Machine-learning estimates for possibly hypothetical materials (not calculations).

With ML-DFT (r2SCAN), we obtain for crystalline NbTaN2 on amorphous HfO2 (remark: a learned potential made the glass; this method failed a lab check) an effective work function of the metal on the dielectric of 4.49 eV.
Calculations on the CoAl/a-ZrO2 interface with ML-DFT (r2SCAN) (remark: a learned potential made the glass; this method failed a lab check) yield an effective work function of the metal on the dielectric of 3.90 eV.
With ML-DFT (r2SCAN), we obtain for the Cr3Rh/a-ZrO2 interface, with 2 interfacial O atoms per nm² (remark: a learned potential made the glass; this method failed a lab check) an effective work function of the metal on the dielectric of 4.26 eV.
With ML-DFT (r2SCAN), we obtain for the La3Nb/a-HfO2 interface, with 2 interfacial O atoms per nm² (remark: a learned potential made the glass; this method failed a lab check) an effective work function of the metal on the dielectric of 3.29 eV.
With ML-DFT (r2SCAN), we obtain for the Re3Al/a-ZrO2 interface (remark: a learned potential made the glass; this method failed a lab check) an effective work function of the metal on the dielectric of 3.97 eV.
With ML-DFT (r2SCAN), we obtain for the largely disordered LaRu/a-SiO2 interface (remark: a learned potential made the glass; this method failed a lab check) an effective work function of the metal on the dielectric of 2.94 eV.
Calculations on crystalline Pt3Ti on amorphous SiO2 with ML-DFT (r2SCAN) (remark: a learned potential made the glass; this method failed a lab check) yield an effective work function of the metal on the dielectric of 4.71 eV.
Calculations on the MgSi/a-Al2O3 interface with ML-DFT (r2SCAN) (remark: a learned potential made the glass; this method failed a lab check) yield an effective work function of the metal on the dielectric of 3.40 eV.